# Output of a DFT surrogate (not first-principles results)

Cu$_{3}$GaIn$_{2}$Se$_{6}$ (space group No. 5), Mg$_{Ga}$ defect, in the growth that favours it most | ML-r2SCAN with HSE06 band edges (remark: further charges may be stable) | formation energy with Fermi level in mid gap: 0.28 eV
Cr$_{3}$FO$_{12}$Sr$_{5}$ (space group No. 4) | ML-r2SCAN+U and HSE06 | electronic permittivity: 3.23
LaCu$_{2}$ (10$\bar{1}$0)/LaScO$_{3}$ (111) | ML-r2SCAN+rVV10 with HSE06 band edges (remark: this method failed a lab check) | electron barrier: 1.88 eV
polar orthorhombic hafnium(IV) oxide (space group No. 29), Br$_{O}$ defect, in the growth that favours it most | ML-r2SCAN with HSE06 band edges (remark: further charges may be stable) | formation energy with Fermi level in mid gap: 1.90 eV
NbC (100)/1L-SnS$_{2}$ junction | ML-r2SCAN+rVV10 | unrelaxed work of separation: 1.09 J/m²
ZrSnS3 (space group Pnma), Sn on Zr's site, in the growth that favours it most | ML-r2SCAN+rVV10 with HSE06 band edges (remark: further charges may be stable) | formation energy with Fermi level in mid gap: 0.39 eV
Hf$_{2}$N$_{9}$Ti$_{6}$Y (space group No. 91) | ML-PBEsol | shear modulus: 176 GPa
NSb$_{2}$Sr$_{6}$ (space group No. 14) | ML-r2SCAN+rVV10 | bulk modulus: 30.2 GPa
CdCs$_{2}$SnTe$_{4}$ (space group No. 70) | an ML model of an optimally tuned hybrid with spin-orbit coupling | predicted band gap: 2.21 eV
hexagonal GaN (0001)A covered by BeS (110) | ML-r2SCAN+rVV10 (remark: this method failed a lab check) | work of separation: 1.77 J/m²
V3Hf on amorphous HfO2 | ML-r2SCAN (remark: a learned potential made the glass; this method failed a lab check) | effective work function: 3.59 eV
GaAs0.75Sb0.25/In0.875Ga0.125P on InP(001) | ML-HSE06+SOC (remark: this method failed a lab check) | hole barrier from the first layer into the second: 0.70 eV
La$_{2}$N$_{8}$Sr$_{4}$TiW (space group No. 8) | ML-r2SCAN | mean electron mass: 0.91 electron masses
amorphous Sr/Al-doped HfO$_{2}$ (12 cation % Sr and 11 cation % Al) | ML-r2SCAN (remark: a learned potential made the glass) | static dielectric constant: 16.9
C$_{5}$MgZr$_{4}$ (space group No. 186) | ML-PBEsol | resistivity at 300 K: 31.6 μΩ cm
La$_{2}$O$_{2}$Se (01$\bar{1}$1)/monoclinic Ga$_{2}$O$_{3}$ (100) | ML-r2SCAN+rVV10 with HSE06 band edges | valence offset (film less substrate): 2.30 eV
Hf3Ti2AsB8 (space group Imm2) | ML-PBEsol | resistivity at 300 K: 9.6 μΩ cm
P$_{8}$S$_{7}$ (space group No. 167) | ML-r2SCAN+rVV10 | bulk modulus: 10.6 GPa
TiSb$_{2}$ contact on Si (110) | ML-r2SCAN with HSE06 band edges (remark: this method failed a lab check) | electron barrier: 0.45 eV
In0.5625Ga0.4375As/GaP0.125Sb0.875 on InP(001) | ML-HSE06+SOC (remark: this method failed a lab check) | hole barrier from the first layer into the second: -0.67 eV
Al$_{2}$Ni$_{2}$Sc$_{3}$Si$_{2}$Zr$_{3}$ (space group No. 15) | ML-r2SCAN | energy of formation: -0.68 eV per atom
amorphous Si45Nb29S26 oxide | ML-r2SCAN+rVV10 (remark: a learned potential made the glass) | formation energy: -2.59 eV/atom
Zn2Al2PN5 (space group Pc) | ML-r2SCAN+rVV10 | bulk modulus: 206 GPa
O$_{11}$SrTa$_{4}$ (space group No. 182) | ML-r2SCAN | hole mass: 3.6 m_e